# Values estimated by a neural network for known or invented materials (not calculations)

We ran ML-DFT-r2SCAN on triclinic HgScRhS4 (P-1) and found that its formation energy is -1.01 eV per atom.
When a (01-15)-oriented rhombohedral BaSnTe2 surface (R-3m) is calculated with ML-RPBE, the adsorption energy of H by RPBE is 1.17 eV.
When triclinic TiInGeAuSe5 (P-1) is calculated with ML-r2SCAN+rVV10, the shear modulus is 16.9 GPa.
When amorphous Al50As50 oxide is calculated with ML-DFT-r2SCAN (remark: a learned potential made the glass), the formation energy is -2.52 eV/atom.
When Y3Si5 on AlN(10-10) is calculated with ML-DFT-r2SCAN, the interface energy is 1.46 J/m².
We ran ML-DFT-r2SCAN on a (130)-oriented monoclinic CaAlZnSn2 surface (Cm) and found that its surface energy is 0.54 J/m².
When Pnma NiGe(001) on C2221 Y3TaO7(010) is calculated with ML-r2SCAN+rVV10 (remark: this method failed a lab check), the work of separation is 1.06 J/m².
When tetragonal Ba2Pd4SnSb3 (I-4) is calculated with ML-DFT-r2SCAN, the plasma frequency is 3.93 eV.
When trigonal RaNb2O6 (P3112) is calculated with ML-r2SCAN+U (remark: without LO-TO splitting), the highest zone-center phonon frequency is 836 cm⁻¹.
We ran ML-r2SCAN+rVV10 on melt-quenched amorphous La-Hf-Si-O (cation ratio La:Hf:Si = 66:25:9) (remark: a learned potential made the glass) and found that its density is 6.73 g/cm³.
We ran ML-r2SCAN+rVV10 with HSE06 band edges on a S_F center in trigonal Sc2CF2 (P-3m1) (in the growth that favours it most) (remark: further charges may be stable) and found that its formation energy with Fermi level in mid gap is 2.41 eV.
When melt-quenched amorphous P-Si-Hf-O (cation ratio P:Si:Hf = 41:39:20) is calculated with ML-r2SCAN+rVV10 (remark: a learned potential made the glass), the formation energy is -2.85 eV/atom.